{"formula": "1L-MoS2/Hf (10-10) interface", "xc": "ML-r2SCAN+rVV10", "unrelaxed separation energy per unit area [J/m²]": 3.59}
{"formula": "amorphous W72B24Ni4", "xc": "ML-r2SCAN", "remark": "a learned potential made the glass", "mass density ρm [g/cc]": 16.57}